Estimated by a model fitted to DFT

{"formula": "Fd-3m LuIr2(111) on P-3m1 SrMg2N2(0001)", "xc": "ML-predicted r2SCAN+rVV10", "remark": "this method failed a lab check: work of separation", "W_sep [J/m^2]": 1.96}
{"formula": "cubic copper(I) chloride (100) on trigonal CaMg2As2(0001)", "xc": "ML-predicted r2SCAN+rVV10", "W_sep [J/m^2]": 1.05}
{"formula": "tetragonal titanium trialuminide (001) on orthorhombic V2MoO8(010)", "xc": "ML-predicted r2SCAN+rVV10", "remark": "this method failed a lab check: work of separation", "W_sep [J/m^2]": 3.31}
{"formula": "cubic LaMg(110) on cubic nickel disilicide (110)", "xc": "ML-predicted r2SCAN+rVV10", "W_sep [J/m^2]": 3.05}
{"formula": "Pm-3m NiAl(110) on Pa-3 PdAs2(110)", "xc": "ML-predicted r2SCAN+rVV10", "W_sep [J/m^2]": 1.89}
{"formula": "monoclinic Ta2Se3(10-1) on orthorhombic dicalcium silicate (100)", "xc": "ML-predicted r2SCAN+rVV10", "remark": "this method failed a lab check: work of separation", "W_sep [J/m^2]": 0.46}
{"formula": "hexagonal niobium gallium carbide (0001) on cubic rubidium bromide (100)", "xc": "ML-predicted r2SCAN+rVV10", "remark": "this method failed a lab check: work of separation", "W_sep [J/m^2]": 0.47}
{"formula": "tetragonal dimolybdenum boride (211) on cubic lead sulfide (100)", "xc": "ML-predicted r2SCAN+rVV10", "remark": "this method failed a lab check: work of separation", "W_sep [J/m^2]": 2.31}
{"formula": "Fd-3m PrPt2(100) on P213 ZrOS(100)", "xc": "ML-predicted r2SCAN+rVV10", "remark": "this method failed a lab check: work of separation", "W_sep [J/m^2]": 3.09}
{"formula": "R-3m PtTe(0001) on P63/mmc NbSe2(0001)", "xc": "ML-predicted r2SCAN+rVV10", "W_sep [J/m^2]": 0.44}
{"formula": "tetragonal copper dialuminide (110) on cubic YZn(100)", "xc": "ML-predicted r2SCAN+rVV10", "W_sep [J/m^2]": 2.73}
{"formula": "trigonal titanium diselenide (0001) on rhombohedral Ba3Nb2O8(0001)", "xc": "ML-predicted r2SCAN+rVV10", "remark": "this method failed a lab check: work of separation", "W_sep [J/m^2]": 0.35}
{"formula": "hexagonal molybdenum ditelluride (0001) on rhombohedral ZnPdF6(0001)", "xc": "ML-predicted r2SCAN+rVV10", "W_sep [J/m^2]": 0.53}
{"formula": "P-3m1 PtSe2(0001) on Fm-3m NaF(100)", "xc": "ML-predicted r2SCAN+rVV10", "remark": "this method failed a lab check: work of separation", "W_sep [J/m^2]": 0.27}
{"formula": "tetragonal V8N(100) on hexagonal technetium(0001)", "xc": "ML-predicted r2SCAN+rVV10", "W_sep [J/m^2]": 5.66}
{"formula": "P63/mcm Ti5Si3(10-10) on Cmcm TaB(001)", "xc": "ML-predicted r2SCAN+rVV10", "W_sep [J/m^2]": 4.57}